Estimated by a model fitted to DFT

crystal & symmetry & case & functional & remark & result \\
\hline
theta-Al$_2$O$_3$ & - & pair made of a hydrogen interstitial and silver replacing aluminum ($\mathrm{H_{i}}$–$\mathrm{Ag_{Al}}$) & ML-estimated HSE06 hybrid DFT & shallow levels aren't counted & (-/3-) charge transition level below the CBM 0.97 eV \\
zinc-blende CdTe & - & pair made of yttrium replacing cadmium and germanium replacing cadmium ($\mathrm{Y_{Cd}}$–$\mathrm{Ge_{Cd}}$) & surrogate HSE06 hybrid DFT & - & E$_b$ (E$_F$ at midgap, positive = bound) -0.04 eV \\
cubic Sc$_2$O$_3$ & Ia$\bar{3}$ & pair made of zirconium replacing scandium and carbon replacing scandium ($\mathrm{Zr_{Sc}}$–$\mathrm{C_{Sc}}$) & ML-HSE06 hybrid DFT & shallow levels aren't counted & (0/2-) charge transition level above the VBM 4.53 eV \\
monoclinic ZrO2 & P21/c & W on Zr's site next to interstitial C & ML-HSE06 hybrid DFT & - & E$_b$ ($\mathrm{W_{Zr}}$′ + $\mathrm{C_{i}}$′′ → ($\mathrm{W_{Zr}}$-$\mathrm{C_{i}}$)′′′, positive = bound) 0.67 eV \\
4H-SiC & P63mc & Ge on Si's site next to interstitial H & surrogate HSE06 hybrid DFT & - & E$_b$ ($\mathrm{Ge_{Si}}^{×}$ + $\mathrm{H_{i}}$′ → ($\mathrm{Ge_{Si}}$-$\mathrm{H_{i}}$)′, positive = bound) -0.02 eV \\
LaAlO$_3$ & R$\bar{3}$c & strontium hopping between interstitial positions, rhombohedral, charge state +2 & ML-HSE06 hybrid DFT & - & migration barrier 1.82 eV \\
CuAu-type InGaAs$_2$ & - & pair made of a copper interstitial and interstitial arsenic ($\mathrm{Cu_{i}}$–$\mathrm{As_{i}}$), ordered alloy phase & ML-predicted HSE06 hybrid DFT & - & E$_b$ (neutral defects, positive = bound) 0.2 eV \\
β-Ga2O3 & C2/m & Lu on Ga's site next to a vacancy of Ga & ML-predicted HSE06 hybrid DFT & - & E$_b$ (E$_F$ at midgap, positive = bound) 0.38 eV \\
wurtzite BeO & P6$_3$mc & pair made of zirconium replacing beryllium and lithium replacing beryllium ($\mathrm{Zr_{Be}}$–$\mathrm{Li_{Be}}$) & surrogate HSE06 hybrid DFT & - & E$_b$ (E$_F$ at midgap, positive = bound) 1.34 eV \\
B4 ZnO & - & pair made of a chromium interstitial and germanium replacing zinc ($\mathrm{Cr_{i}}$–$\mathrm{Ge_{Zn}}$) & ML-HSE06 hybrid DFT & - & E$_b$ (E$_F$ at the CBM, positive = bound) 0.68 eV \\
Si & Fd$\bar{3}$m & indium–vacancy pair moving on the silicon sublattice, diamond-cubic, charge state +1 & ML-estimated r2SCAN meta-GGA & - & migration barrier 2.1 eV \\
MgO & Fm$\bar{3}$m & chlorine hopping between interstitial positions, rock-salt, charge state -1 & surrogate HSE06 hybrid DFT & - & migration barrier 1.41 eV \\
cubic BAs & F$\bar{4}$3m & pair made of magnesium replacing boron and magnesium replacing boron ($\mathrm{Mg_{B}}$–$\mathrm{Mg_{B}}$) & ML-estimated HSE06 hybrid DFT & - & E$_b$ ($\mathrm{Mg_{B}}$′ + $\mathrm{Mg_{B}}$′ + h⁺ → ($\mathrm{Mg_{B}}$-$\mathrm{Mg_{B}}$)′, positive = bound) -0.06 eV \\
ZnTe & F-43m & interstitial Te next to interstitial vanadium (V, which isn't a vacancy) & ML-estimated HSE06 hybrid DFT & - & E$_b$ ($\mathrm{Te_{i}}^{×}$ + $\mathrm{vanadium_{i}}^{••}$ → ($\mathrm{Te_{i}}$-$\mathrm{vanadium_{i}}$)$^{••}$, positive = bound) 0.48 eV \\
3C-GaP & - & pair made of a vacant gallium site and lanthanum replacing gallium ($\mathrm{Vac_{Ga}}$–$\mathrm{La_{Ga}}$) & surrogate HSE06 hybrid DFT & shallow levels aren't counted & (0/-) charge transition level above the VBM 0.57 eV \\
α-quartz SiO$_2$ & - & pair made of a lithium interstitial and germanium replacing silicon ($\mathrm{Li_{i}}$–$\mathrm{Ge_{Si}}$) & surrogate HSE06 hybrid DFT & shallow levels aren't counted & (+/-) charge transition level above the VBM 5.45 eV \\
bixbyite In2O3 & Ia-3 & P on In's site next to Sn on In's site & ML-estimated HSE06 hybrid DFT & - & E$_b$ ($\mathrm{P_{In}}^{••}$ + $\mathrm{Sn_{In}}^{•}$ → ($\mathrm{P_{In}}$-$\mathrm{Sn_{In}}$)$^{•••}$, positive = bound) -0.4 eV \\
ZnSe & F$\bar{4}$3m & bismuth hopping between interstitial positions, zinc-blende, charge state +1 & ML-predicted r2SCAN meta-GGA & - & migration barrier 0.97 eV \\
TiO$_2$ & I4$_1$/amd & copper hopping between interstitial positions, anatase, charge state +3 & ML-r2SCAN meta-GGA & - & migration barrier 1.07 eV \\
CaF2 & Fm-3m & Sn on Ca's site next to a vacancy of F & estimated HSE06 hybrid DFT & - & E$_b$ ($\mathrm{Sn_{Ca}}$′′ + $\mathrm{Vac_{F}}^{×}$ → ($\mathrm{Sn_{Ca}}$-$\mathrm{Vac_{F}}$)′′, positive = bound) 1.86 eV \\
alpha-GaN & - & pair made of yttrium replacing gallium and tungsten replacing gallium ($\mathrm{Y_{Ga}}$–$\mathrm{W_{Ga}}$) & ML-predicted HSE06 hybrid DFT & shallow levels aren't counted & (3+/2+) charge transition level below the CBM 1.98 eV \\
HfO$_2$ & Pca2$_1$ & pair made of titanium replacing hafnium and rhenium replacing hafnium ($\mathrm{Ti_{Hf}}$–$\mathrm{Re_{Hf}}$) & surrogate HSE06 hybrid DFT & - & E$_b$ (neutral defects, positive = bound) 0.46 eV \\
HfZrO$_4$ & Pc & pair made of scandium replacing hafnium and rhenium replacing zirconium ($\mathrm{Sc_{Hf}}$–$\mathrm{Re_{Zr}}$), ordered alloy phase & ML-estimated HSE06 hybrid DFT & - & E$_b$ ($\mathrm{Re_{Zr}}^{••}$ + $\mathrm{Sc_{Hf}}$′ → ($\mathrm{Re_{Zr}}$-$\mathrm{Sc_{Hf}}$)$^{•}$, positive = bound) 0.44 eV \\
ZB GaAs & - & pair made of silicon replacing gallium and fluorine replacing arsenic ($\mathrm{Si_{Ga}}$–$\mathrm{F_{As}}$) & ML-HSE06 hybrid DFT & - & E$_b$ (neutral defects, positive = bound) 0.77 eV \\